{"formula": "CuSbTe2", "sg": "C2/m", "xc": "ML-r2SCAN+rVV10 and r2SCAN", "polaron-renormalised hole mass [m₀]": 0.337}
{"formula": "ZnCaOSe", "sg": "P2/c", "xc": "ML-r2SCAN", "polaron-renormalised hole mass [m₀]": 1.36}
{"formula": "ScNaGe2O6", "sg": "C2/c", "xc": "ML-r2SCAN", "polaron-renormalised hole mass [m₀]": 9.7}
{"formula": "BaBiCuS3", "sg": "Pnma", "xc": "ML-r2SCAN", "polaron-renormalised hole mass [m₀]": 3.7}
{"formula": "In2Th8KSi6N21", "sg": "P4bm", "xc": "ML-r2SCAN", "polaron-renormalised hole mass [m₀]": 2.47}
{"formula": "Zn5Be3Sr4Sb8", "sg": "C2/c", "xc": "ML-r2SCAN+rVV10 and r2SCAN", "polaron-renormalised hole mass [m₀]": 0.260}
{"formula": "MgWO4", "sg": "Pbcn", "xc": "ML-r2SCAN", "polaron-renormalised hole mass [m₀]": 7.4}
{"formula": "SrLaNaSe3", "sg": "Cmcm", "xc": "ML-r2SCAN+rVV10 and r2SCAN", "polaron-renormalised hole mass [m₀]": 2.03}
{"formula": "AlAgTeS", "sg": "Cc", "xc": "ML-r2SCAN+rVV10 and r2SCAN", "polaron-renormalised hole mass [m₀]": 0.54}
{"formula": "Ge3S5", "sg": "P21/c", "xc": "ML-r2SCAN+rVV10 and r2SCAN", "polaron-renormalised hole mass [m₀]": 2.50}
{"formula": "C17H22N2O2", "sg": "P1", "xc": "ML-r2SCAN", "polaron-renormalised hole mass [m₀]": 11.8}
{"formula": "SnAgIn3Te9", "sg": "Cm", "xc": "ML-r2SCAN+rVV10 and r2SCAN", "polaron-renormalised hole mass [m₀]": 0.68}
{"formula": "Au21Bi3Tb8O48", "sg": "Pn-3m", "xc": "ML-r2SCAN", "polaron-renormalised hole mass [m₀]": 2.86}
{"formula": "ZnCu2P8", "sg": "P21/c", "xc": "ML-r2SCAN", "polaron-renormalised hole mass [m₀]": 0.45}
{"formula": "Pd2BiNaO4", "sg": "P4/nmm", "xc": "ML-r2SCAN", "polaron-renormalised hole mass [m₀]": 1.29}
{"formula": "ScGaBRh3O9", "sg": "C2/m", "xc": "ML-r2SCAN", "polaron-renormalised hole mass [m₀]": 4.9}